These calculated values have been blurred a little, so none is exact.

If you need the binding energy (positive if they attract) (between neutral defects) for the Fe–Cl complex (Fe_Ga–Cl_O) in β-gallium oxide, approximate HSE gives about 1.00 eV.
The approximate HSE number for the binding energy (positive if they attract) (between neutral defects) of the N–S complex (N_i–S_O) in m-hafnium oxide (remark: S_O–N_i(0) can rearrange into a lower defect; S_O–N_i can rearrange into a lower defect; N_i can rearrange into a lower defect; a level of S_O–N_i may be missing) is 0.1 eV.
The entry for the Sn–Si complex (Sn_Ga–Si_Ga) in beta-gallium oxide records the approximate HSE binding energy (positive if they attract) (between neutral defects) as -0.01 eV.
When the vacancy–Be complex (V_In–Be_Ga) in CuAu-type InGaAs2 (modeled as an ordered alloy) (remark: Be_Ga–v_In(0) can rearrange into a lower defect; the host may rearrange around Be_Ga–v_In(0); Be_Ga–v_In can rearrange into a lower defect; v_In can rearrange into a lower defect) is treated with approximate HSE, the binding energy (positive if they attract) (between neutral defects) is 1.45 eV.
Here the binding energy (positive if they attract) (between neutral defects) for the Sc–Ge complex (Sc_Si–Ge_Si) in 4H-silicon carbide is given by approximate HSE as -0.41 eV.
Using approximate HSE, we find that the binding energy (positive if they attract) (between neutral defects) for the vacancy–Y complex (V_O–Y_Hf) in o-hafnium oxide (Pca21) is 4.06 eV.
At the approximate HSE level, the binding energy (positive if they attract) (between neutral defects) for a complex of Si-site vanadium and Si-site Mg in 4H-silicon carbide is 1.7 eV.
Estimated binding energy (positive if they attract) (between neutral defects) for the Mg–Ge complex (Mg_Si–Ge_Si) in 4H-silicon carbide (P63mc) (approximate HSE): 0.1 eV.
Q: What is the approximate HSE binding energy (positive if they attract) (between neutral defects) for the Sn–F complex (Sn_Ga–F_O) in monoclinic gallium oxide? A: about -0.20 eV.
Approximate HSE binding energy (positive if they attract) (between neutral defects) for the H–vacancy complex (H_i–V_Ga) in gallium arsenide (GaAs) (remark: v_Ga–H_i can rearrange into a lower defect; v_Ga can rearrange into a lower defect): about 3.04 eV.
